Crystal; Theory; Remark; Mass density ρm [g cm⁻³]
amorphous As62Ga13Te25; ML-r2SCAN+rVV10; a learned potential made the glass; 5.1
amorphous Al₂₅.₅Hf₁₀Sr₃.₁O₆₁.₄; ML-r2SCAN+rVV10; a learned potential made the glass; 5.2